Compound; Functional; Remark; Result
non-crystalline Si–Al–O (28.8 at.% Si, 5.5 at.% Al and 65.8 at.% O); ML-r²SCAN; a learned potential made the glass; estimated band gap Eg including band-tail states 5.05 eV
non-crystalline Al–Si–Sr–O–N (19.4 at.% Al, 15.7 at.% Si, 6.2 at.% Sr, 42.9 at.% O and 15.9 at.% N); ML-HSE; a learned potential made the glass; estimated band gap Eg including band-tail states 4.26 eV
non-crystalline TaAsSe (atomic ratio Ta:As:Se = 18:21:61); ML-HSE; a learned potential made the glass; estimated band gap excluding tail states 2.07 eV
non-crystalline GeSiSb (atomic ratio Ge:Si:Sb = 9:21:70); ML-r2SCAN+D3; a learned potential made the glass; estimated band gap excluding tail states 1.10 eV
amorphous Ge24As2Te65S9; ML-r2SCAN+D3; a learned potential made the glass; estimated band gap excluding tail states 1.01 eV
non-crystalline Si–Ta–Sr–O–N (26.3 at.% Si, 7.6 at.% Ta, 2.2 at.% Sr, 44.8 at.% O and 19.2 at.% N); ML-r²SCAN; a learned potential made the glass; estimated band gap Eg including band-tail states 2.54 eV
Ga0.11As0.27S0.62 glass; ML-r2SCAN+D3; a learned potential made the glass; estimated band gap excluding tail states 1.86 eV
amorphous Mg50Si29Sr21 oxide; ML-HSE; a learned potential made the glass; estimated band gap Eg including band-tail states 5.05 eV